Rough figures, taken from calculations and perturbed at random

- 4H-SiC (P63mc), C on the Si site next to a S_C substitution: approximate HSE06 (remark: C_Si–S_C can rearrange into a lower defect) neutral binding energy 2.6 eV
- crystalline InGaZnO4, with Ga and Zn ordered in rows, missing Ga atom beside substitutional Zn on the Ga sublattice: approximate HSE06 (remark: the host may rearrange around Zn_Ga–v_Ga(0); the host may rearrange around v_Ga(0); v_Ga can rearrange into a lower defect) binding energy for all-neutral constituents 0.75 eV
- β-Ga2O3, nearest-neighbour configuration of an extra H atom between lattice sites and substitutional Li on the Ga site: approximate HSE06 binding energy in the neutral charge state 4.2 eV
- monoclinic HfO2 (P21/c), C on O's site next to interstitial Li: approximate HSE06 (remark: C_O–Li_i(+5) may not be converged) complex binding energy, C_O(+4) + Li_i(+1) → C_O–Li_i(+5) -0.53 eV
- diamond cubic Si, Al occupying one Si site as a nearest neighbour of the C interstitial: approximate HSE06 (remark: Al_Si–C_i can rearrange into a lower defect) neutral-state association energy 1.17 eV
- wurtzite ZnO, substitutional N on the O site adjacent to the Na_Zn substitutional defect: approximate HSE06 (remark: N_O–Na_Zn(+4) may not be converged; the host may rearrange around N_O(+3); a level of Na_Zn may be missing) energy released by the reaction N_O(+3) + Na_Zn(-1) + 2 h⁺ → N_O–Na_Zn(+4) 2.97 eV
- β-Si3N4, C_Si substitutional defect and the O_i defect on neighbouring sites: approximate HSE06 (remark: C_Si–O_i(+2) can rearrange into a lower defect; C_Si–O_i can rearrange into a lower defect; the host may rearrange around C_Si–O_i(+2)) binding energy at E_F = the valence band's top 1.18 eV
- fluorite CaF2, Y on Ca's site next to interstitial F: approximate HSE06 fixed-charge binding energy (q = +1) -0.02 eV
- monoclinic ZrO2, Ge substituting for Zr and Sr at a site normally held by Zr on neighbouring sites: approximate HSE06 (remark: the host may rearrange around Ge_Zr–Sr_Zr(+1); a lower state of Ge_Zr–Sr_Zr(+1) may be missing; the host may rearrange around Sr_Zr(0)) energy lowering upon pairing, Ge_Zr(+1) + Sr_Zr(0) → Ge_Zr–Sr_Zr(+1) 1.31 eV